Machine-learning estimates for possibly hypothetical materials (not calculations)

- HfTeSeS (P21/m, No. 11): ML-r2SCAN+rVV10 mean sound speed 2.02 km/s
- Fe16Co3Ni2Pd3 (Pmm2, No. 25): ML-r2SCAN size of the spin polarisation at Fermi level 55.4 %
- AsCrS2 (P-6, No. 174): ML-r2SCAN cohesive energy 3.63 eV/atom
- GeC (P3m1), at 300 K: ML-r2SCAN median speed (heat carriers) 4.56 km/s
- Rb4MnBr6 (R-3c, No. 167): ML-r2SCAN+rVV10 shifted to the HSE06 gap refractive index at 589 nm (across c) 1.73
- ordered AgIn0.5Al0.5Te2 (I-4, No. 82), (110) slab, from the bulk band edges: ML-HSE06 electron affinity 4.07 eV
- CaTe2 (Pna21), (010) surface: ML-r2SCAN filled surface states above valence top 0.167 eV
- SrDy2CuO5 (Pnma, No. 62): ML-r2SCAN highest polar longitudinal frequency 640 cm-1
- Li2NpPuS4 (P2/m), at 300 K: ML-r2SCAN+rVV10 four phonon percent of heat carrying phonons scattering 13.0
- Y2Cu2Ni3 (C2/m): ML-r2SCAN reflectance (450 nm) 53.5 %
- LaPd2Si3 (I4/mmm, No. 139): ML-r2SCAN interband ε2 (2 eV) 12.6
- Ag2BeSnSe4 (I-42m, No. 121): ML-r2SCAN+rVV10 elastic constant (C66) 27.8 GPa
- Rb2NpS2I4 (C2/m): ML-r2SCAN+rVV10 shifted to the HSE06 gap birefringence at 589 nm 0.30
- Ba4P2Te (Pbam, No. 55), neutral tellurium monovacancy: ML-r2SCAN+rVV10 change of the net moment by a vacancy 0.007 μB
- CsRbSnBr4 (I4mm, No. 107): ML-r2SCAN+rVV10 shifted to the HSE06 gap Abbe number 7.2
- ScBiTeS2 (P-3m1, No. 164): ML-HSE06+D3 density 5.85 g/cm³
- LuZnAsO4 (P-1): ML-HSE06 estimated least direct gap 4.67 eV
- La2Co3Al9 (Cmcm, No. 63): ML-r2SCAN unscreened plasma energy of free electrons 2.53 eV
- Y6P3As2Se (C2/m, No. 12): ML-r2SCAN+rVV10 width of hyperbolic range 0.000 eV
- V2WSe6 (C2/m, No. 12): ML-r2SCAN+rVV10 cohesive energy 4.54 eV/atom
- TiMoSi3 (Cmcm): ML-r2SCAN bulk over shear modulus 1.43
- Rb2MgMn3Cl12 (Cm, No. 8): ML-HSE06 birefringence 0.194
- Sr2AlBiSe5 (Cmc21): ML-r2SCAN+rVV10 shifted to the HSE06 gap birefringence at 589 nm 0.154
- Cu7Te8 (P3121, No. 152): ML-r2SCAN elastic constant (C44) 17.1 GPa